Every entry in this file is a machine-learned estimate of what the listed functional would return, not a calculated or measured result. Some random noise has been added.

Q: What is the ML-HSE06 neutral-pair binding energy (positive when the pair is more stable than its separate neutral parts) for the C-on-O substitution next to the Co interstitial in Y2O3? A: about 5.90 eV.
The pair dissociation energy (energy needed to split the neutral pair into isolated neutral defects) for Y2O3 (Ia-3) with Sc substituting for Y sitting right next to N at an interstitial site, according to ML-HSE06, is about 0.6 eV.
ML-HSE06 | Sr substituting for Si adjacent to a single Fe interstitial in 4H-SiC (remark: all defects neutral) | defect-pair binding energy | 3.4 eV
We consider the first-neighbour pair formed by one F atom in an interstitial position and Sn on the Mo sublattice in MoS2 (P63/mmc), for which the ML-HSE06 neutral-pair binding energy (positive when the pair is more stable than its separate neutral parts) is about 0.8 eV.
If you need the pair binding strength (energy by which the neutral pair lies below its separate neutral constituents) for the first-neighbour pair formed by substitutional P on the O site and substitutional P on the O site in HfO2 (Pca21), ML-HSE06 gives 1.0 eV.
ML-HSE06 neutral complex binding energy for the nearest-neighbour configuration of an extra N atom on the monolayer and the W_Mo substitutional defect in monolayer MoSe2: 0.69 eV.
Note that the ML-HSE06 binding energy (cost of moving the two defects far apart, all species neutral) for a pair of adjacent defects in SrTiO3 comprising Si on the O sublattice and a single Sb atom replacing O is about 1.0 eV.
